Estimated by a model fitted to DFT

tetragonal PbTiO3(100)/tetragonal BaTiO3(100) interface | surrogate r2SCAN+rVV10 | work of separation: 2.6 J/m²
hexagonal MgB2(10-11)/tetragonal CoSn2(110) interface | surrogate r2SCAN+rVV10 | work of separation: 1.7 J/m²
hexagonal Ru2B3(10-10)/monoclinic SrBi2O4(100) interface | surrogate r2SCAN+rVV10 (remark: this method failed a lab check: work of separation) | work of separation: 0.7 J/m²
Pm-3n Nb3Ge(110) on Pm-3m LaZn(110) | surrogate r2SCAN+rVV10 | work of separation: 3 J/m²
antifluorite Rh2P(110)/cubic Tl2PtCl6(110) interface | surrogate r2SCAN+rVV10 (remark: this method failed a lab check: work of separation) | work of separation: 0.8 J/m²
cubic CoAl(110)/tetragonal Nb21S8(110) interface | surrogate r2SCAN+rVV10 | work of separation: 3.7 J/m²
hexagonal TaS2(0001)/cubic BAs(111)A interface | surrogate r2SCAN+rVV10 (remark: this method failed a lab check: work of separation) | work of separation: 2 J/m²
Pm-3m VTc(110) on P63/mmc LiO(11-20) | surrogate r2SCAN+rVV10 (remark: this method failed a lab check: work of separation) | work of separation: 5.6 J/m²